Estimated by a model fitted to DFT

4H-SiC, Cu_Si substitutional defect next to the P_Si substitutional defect / ML-estimated HSE06 / binding energy evaluated at mid-gap 1.03 eV
zinc-blende InP (F-43m), Cr atom at an interstitial site next to interstitial O / surrogate HSE06 / binding energy, neutral complex from neutral partners 0.37 eV
GaAs (F-43m), Nb migration by the vacancy mechanism, zinc-blende, on Ga's site, paired with a vacancy of Ga, charge -1 / ML-predicted r2SCAN / migration barrier 2.02 eV
monoclinic HfO2 (P21/c), one S atom in place of a host O atom with the Co_i defect as its nearest neighbour / ML-HSE06 / binding energy associated with S_O(+2) + Co_i(+2) → S_O–Co_i(+4) -0.54 eV
Hf0.5Zr0.5O2 in hafnia's polar orthorhombic form, with Hf and Zr in alternate (001) planes, Ca_Zr-Sr_Zr pair / ML-estimated HSE06 (remark: shallow levels aren't counted) / (0/-2) level measured from the valence band maximum 1.32 eV
silicon, Pd at a site normally held by Si paired with substitutional Ga on the Si site at nearest-neighbour distance / ML-HSE06 / energy gain upon Ga_Si(-1) + Pd_Si(+1) → Ga_Si–Pd_Si(0) 0.8 eV
sapphire (Al2O3), nearest-neighbor pair of a zinc atom occupying an aluminum site and substitutional scandium on the aluminum sublattice / ML-HSE06 (remark: shallow levels aren't counted) / transition level above valence band (+1/0) 0.59 eV
h-BN (P63/mmc), As_B-S_N complex / surrogate HSE06 (remark: shallow levels aren't counted) / +3/+1 charge-state transition energy above the VBM 1.04 eV
zinc-blende AlAs (F-43m), Co at an interstitial site with Sc occupying one Al site as its nearest neighbour / ML-HSE06 (remark: shallow levels aren't counted) / energy of the +1/0 transition above the valence band top 1.94 eV
BeO (P63mc), migration of interstitial Au, wurtzite, charge 0 / ML-HSE06 / activation energy for migration 0.86 eV
CdTe (F-43m), P migration by the interstitial mechanism, zinc-blende, charge +1 / ML-predicted r2SCAN / migration barrier 0.62 eV
α-quartz SiO2, S_O-F_i pair / estimated HSE06 / energy released by the reaction S_O(+2) + F_i(+1) → S_O–F_i(+3) 2.83 eV
wurtzite GaN (P63mc), Si on Ga's site next to interstitial Be / ML-HSE06 / binding energy with the Fermi level at the conduction band's bottom -0.2 eV
rutile SnO2, Be_Sn substitution paired with Ga replacing a Sn atom / ML-HSE06 (remark: shallow levels aren't counted) / thermodynamic charge transition level (-2/-3) from the valence band 2.11 eV
sinoite (Si2N2O), single Ge atom replacing Si directly beside an interstitial Na atom / surrogate HSE06 / neutral binding energy 1.39 eV
monoclinic ZrO2, single C interstitial in the first coordination shell of interstitial O / surrogate HSE06 / energy lowering upon pairing, C_i(-2) + O_i(-2) → C_i–O_i(-4) -0.3 eV
wurtzite ZnO, lithium atom at an interstitial site beside substitutional gallium on the zinc sublattice / surrogate HSE06 / binding energy of the +2 complex -0.56 eV
ZnSe, interstitial Hf atoms with charge +1, zinc-blende / ML-predicted r2SCAN / rate-limiting migration barrier 1.23 eV
beta-Ga2O3, Al occupying one Ga site and the B_Ga substitutional defect side by side / estimated HSE06 / binding energy (positive if they attract) (between neutral defects) 0.01 eV
bulk 2H-MoS2, La at a site normally held by Mo adjacent to one Fe atom in place of a host Mo atom / surrogate HSE06 / binding energy associated with Fe_Mo(0) + La_Mo(+1) → Fe_Mo–La_Mo(+1) 0.28 eV
bixbyite In2O3, interstitial Na directly beside the O_i defect / ML-estimated HSE06 (remark: shallow levels aren't counted) / transition level above valence band (+1/-1) 2.01 eV
SnO (P4/nmm), As atom at an interstitial site [+3], tetragonal / ML-predicted r2SCAN / rate-limiting migration barrier 1.02 eV
Ge (Fd-3m), vanadium migration by the vacancy mechanism, diamond-cubic, on Ge's site, paired with a vacancy of Ge, charge +2 / surrogate r²SCAN / migration barrier 1.49 eV
zinc-blende GaP, 1NN complex of substitutional Al on the Ga site with substitutional Fe on the Ga site / estimated HSE06 (remark: shallow levels aren't counted) / 0/-1 charge-state transition energy above the VBM 0.84 eV